| Formula | Space group | System | Method | Remark | (0/−) CTL above the VBM [eV] |
|---|---|---|---|---|---|
| tetragonal Li3Zn4NbS8 | #81 | lithium monovacancy (V_{Li}) | ML-r2SCAN+rVV10 with HSE06 band edges | further charges may be stable | 0.56 |
| tetragonal ordered Zr0.75Ti0.25O2 | #121 | manganese on the zirconium site (Mn_{Zr}) | ML-r2SCAN with HSE06 band edges | further charges may be stable | 2.34 |
| monoclinic YScO2Se | #11 | magnesium on the scandium site (Mg_{Sc}) | ML-DFT-HSE06 | further charges may be stable | 0.22 |
| cubic PbTe | #225 | nitrogen on the tellurium site (N_{Te}) | ML-r2SCAN+rVV10 with HSE06 band edges | further charges may be stable | 0.00 |
| hexagonal La3LuBeS7 | #173 | sulfur monovacancy (V_{S}) | ML-r2SCAN+rVV10 with HSE06 band edges | further charges may be stable | 2.84 |
| Hf7ZrO16 | P-1 | Nb on Hf's site | ML-DD-RSH-CAM | further charges may be stable | 4.89 |
| monoclinic Fe2Ag12Ge2Te3Se9 | #14 | tellurium monovacancy (V_{Te}) | ML-DFT-HSE06 | further charges may be stable | 0.83 |
| Ag2GeTe2S | Cmc21 | Dy substituting for Ag | ML-r2SCAN+rVV10 with HSE06 band edges | further charges may be stable; 4f levels left out | 0.64 |
| trigonal ScAlTeO6 | #163 | nitrogen on the oxygen site (N_{O}) | ML-DFT-HSE06 | further charges may be stable | 2.88 |
| tetragonal BaAu2O4 | #88 | lithium on the barium site (Li_{Ba}) | ML-r2SCAN with HSE06 band edges | further charges may be stable | 0.60 |
| orthorhombic Ba3HfF10 | #63 | niobium on the hafnium site (Nb_{Hf}) | ML-r2SCAN with HSE06 band edges | further charges may be stable | 7.22 |
| rhombohedral HgIn4As4Se | #160 | manganese on the indium site (Mn_{In}) | ML-r2SCAN+rVV10 with HSE06 band edges | further charges may be stable | 0.15 |
| monoclinic Hf3O3N2 | #8 | nitrogen on the oxygen site (N_{O}) | ML-r2SCAN with HSE06 band edges | further charges may be stable | 0.69 |
| orthorhombic Be2Te7Cl6 | #58 | interstitial hydrogen (H_{i}) | ML-r2SCAN+rVV10 with HSE06 band edges | further charges may be stable | 1.08 |
| monoclinic ZnIn2F8 | #14 | fluorine monovacancy (V_{F}) | ML-DD-RSH-CAM | further charges may be stable | 7.89 |
| tetragonal AgAlO2 | #122 | oxygen monovacancy (V_{O}) | ML-DFT-HSE06 | further charges may be stable | 2.60 |
| monoclinic AgAlTeSe | #9 | aluminum on the silver site (Al_{Ag}) | ML-DD-RSH-CAM | further charges may be stable | 2.35 |
| cubic Si | #227 | aluminum on a lattice site (Al_{Si}) | ML-DFT-r2SCAN | further charges may be stable | 0.06 |
| K2ScSi4O10F | I4/m | interstitial F | ML-DFT-HSE06 | further charges may be stable | 1.71 |
| β-SnB4O7 | - | beryllium on the boron site (Be_{B}) | ML-r2SCAN with HSE06 band edges | further charges may be stable | 0.89 |
| Li2SrCaBi2 | P-3m1 | C on Bi's site | ML-r2SCAN+rVV10 with HSE06 band edges | further charges may be stable | 0.00 |
| cubic Zn4P6N12S | #217 | platinum on the zinc site (Pt_{Zn}) | ML-r2SCAN with HSE06 band edges | further charges may be stable | 3.02 |
| tetragonal ZnAl2Te4 | #82 | interstitial aluminum (Al_{i}) | ML-r2SCAN+rVV10 with HSE06 band edges | further charges may be stable | 2.24 |
| Zn2ScSbO6 | R3 | O vacancy | ML-DFT-HSE06 | further charges may be stable | 4.29 |